Estimated by a model fitted to DFT

Task: estimate the ML-estimated HSE06 result for Ge on Si's site next to Pd on Si's site in diamond cubic Si in Fd-3m.
Answer: association energy (Ge_Si (q = 0) + Pd_Si (q = -1) → (Ge_Si-Pd_Si) (q = -1), positive if bound) 0.01 eV

Q: What does estimated HSE06 give for a vacancy of La next to interstitial Cl in hexagonal La2O3 in P-3m1?
A: The association energy (V_La (q = -3) + Clᵢ (q = 0) → (V_La-Clᵢ) (q = -3), positive if bound) is 1.05 eV.

Q: What does ML-estimated HSE06 give for As on Si's site next to In on Si's site in zinc-blende SiGe in F-43m (an ordered alloy)?
A: The association energy (neutral defects, positive if bound) is 1.39 eV.

Task: estimate the estimated HSE06 result for the W_Al–Hf_Al complex in AlN (aluminum nitride).
Answer: association energy (Hf_Al (q = 0) + W_Al (q = -1) → (Hf_Al-W_Al) (q = -1), positive if bound) 1.44 eV

Q: What does ML-predicted r2SCAN give for V_N-mediated Sn_N diffusion in rock-salt zirconium nitride in Fm3̄m?
A: The migration barrier is 4.24 eV.

Q: What does surrogate HSE06 give for the Oᵢ–Feᵢ complex in baddeleyite-type hafnium oxide (remark: shallow levels aren't counted)?
A: The (3+/2+) charge transition level below the CBM is 4.34 eV.

Task: estimate the ML-estimated r2SCAN result for Cdᵢ diffusion in MgO (magnesium oxide) (2+ charge state).
Answer: migration barrier 0.9 eV

Q: What does ML-estimated HSE06 give for the P_Si–Be_Si complex in hafnon (hafnium silicate) (remark: shallow levels aren't counted)?
A: The (3−/5−) charge transition level above the VBM is 7.05 eV.